Values estimated by a neural network for possibly hypothetical materials (not calculations):

formula & symmetry & method & result \\
\hline
Na$_{2}$MnUO$_{6}$ & P2$_{1}$/c & ML-r²SCAN+U & Curie Weiss temperature 6 K \\
NaPb$_{2}$AcSe$_{4}$ & I4/mmm & ML-r²SCAN+rVV10 & electron mass (in the ab plane) 0.142 m_e \\
BaIrAl$_{3}$ & I4mm & ML-r2SCAN & interband ε2 (1.25 eV) 31.6 \\
TiRh$_{2}$Sn$_{2}$ & Pmmn & ML-r2SCAN & reflectance (550 nm) 50.9 % \\
La$_{3}$(TeO$_{6}$)(LuO$_{3}$) & P6$_{3}$ & ML-r2SCAN & elastic constant (C33) 202 GPa \\
TiV2Mo6 & C2/m & ML-r2SCAN & rms Fermi velocity 5.21 ×10⁵ m/s \\
CPd4Pt4 & I4/mmm & ML-r2SCAN & estimated band gap with spin-orbit coupling 0.00 eV \\
Ta10Ti4VGa2W3 & P-3m1 & ML-r2SCAN & elastic constant (C33) 283 GPa \\